Neural-network predictions for materials that may not exist.

Calculations on Ca5Ge3 (P63/mcm) with ML-r²SCAN yield a mean linear thermal expansion at 300 K of 16.0 ppm/K.
With ML-r2SCAN, quasi-harmonic to first order, we obtain for Bi2LaN3 (Cmc2_1) a mean linear thermal expansion at 300 K by r2SCAN of 8.0 10⁻⁶/K.
With ML-r2SCAN+rVV10, quasi-harmonic to first order, we obtain for Na2Pb(OH)6 (R-3) a mean linear thermal expansion at 300 K by r2SCAN of 26.4 10⁻⁶/K.
With ML-r2SCAN, quasi-harmonic to first order, we obtain for ScZrPd (I4/m) a mean linear thermal expansion at 300 K by r2SCAN of 9.4 10⁻⁶/K.
Calculations on Cr3NiN (Cmcm) with ML-r2SCAN, quasi-harmonic to first order yield a mean linear thermal expansion at 300 K by r2SCAN of 9.9 10⁻⁶/K.
Calculations on LaMnO3 (Pnma) with ML-r2SCAN, quasi-harmonic to first order yield a mean linear thermal expansion at 300 K by r2SCAN of 9.6 10⁻⁶/K.
With ML-r²SCAN, we obtain for ZrNi2 (Cmcm) a mean linear thermal expansion at 300 K of 10.6 ppm/K.
With ML-r2SCAN, quasi-harmonic to first order, we obtain for CoSbO3 (C2/m) a mean linear thermal expansion at 300 K by r2SCAN of 8.9 10⁻⁶/K.
With ML-r²SCAN, we obtain for Rb2Bi2S3F2 (P-3m1) a mean linear thermal expansion at 300 K of 23.3 ppm/K.
With ML-r²SCAN, we obtain for FrP2IO8 (C2/m) a mean linear thermal expansion at 300 K of 15.9 ppm/K.
With ML-r²SCAN, we obtain for La3YPt8 (R3m) a mean linear thermal expansion at 300 K of 10.3 ppm/K.
Calculations on Si6Bi3Ir6Ru3W (I-43m) with ML-r²SCAN yield a mean linear thermal expansion at 300 K of 6.1 ppm/K.
Calculations on RaSnO3 (Pm-3m) with ML-r2SCAN, quasi-harmonic to first order yield a mean linear thermal expansion at 300 K by r2SCAN of 9.4 10⁻⁶/K.
Calculations on Tl6Cd23 (Fm-3m) with ML-r2SCAN, quasi-harmonic to first order yield a mean linear thermal expansion at 300 K by r2SCAN of 26.4 10⁻⁶/K.
Calculations on GdMg8Al2CoGe (Cmcm) with ML-r2SCAN, quasi-harmonic to first order yield a mean linear thermal expansion at 300 K by r2SCAN of 16.6 10⁻⁶/K.
Calculations on RbF (Fm-3m) with ML-r2SCAN, quasi-harmonic to first order yield a mean linear thermal expansion at 300 K by r2SCAN of 29.5 10⁻⁶/K.
Calculations on Ag6Si2O7 (C2/m) with ML-r2SCAN, quasi-harmonic to first order yield a mean linear thermal expansion at 300 K by r2SCAN of 10.6 10⁻⁶/K.
With ML-r2SCAN, quasi-harmonic to first order, we obtain for ZnNiO2 (R-3m) a mean linear thermal expansion at 300 K by r2SCAN of 11.6 10⁻⁶/K.
Calculations on Mg4Be9Zn3Te16 (P-1) with ML-r2SCAN+rVV10 yield a mean linear thermal expansion at 300 K of 7.8 ppm/K.
Calculations on Cs6C32Te9 (Imm2) with ML-r2SCAN, quasi-harmonic to first order yield a mean linear thermal expansion at 300 K by r2SCAN of 14.1 10⁻⁶/K.
Calculations on Cs2Ba2Ca12Ge3P14 (P-1) with ML-r²SCAN yield a mean linear thermal expansion at 300 K of 13.2 ppm/K.
With ML-r²SCAN, we obtain for Pd3Ga7 (Im-3m) a mean linear thermal expansion at 300 K of 14.5 ppm/K.
Calculations on Ir15NaGa16 (R3) with ML-r2SCAN, quasi-harmonic to first order yield a mean linear thermal expansion at 300 K by r2SCAN of 8.3 10⁻⁶/K.
With ML-r²SCAN, we obtain for Rb2RuTe3O12 (R-3m) a mean linear thermal expansion at 300 K of 8.3 ppm/K.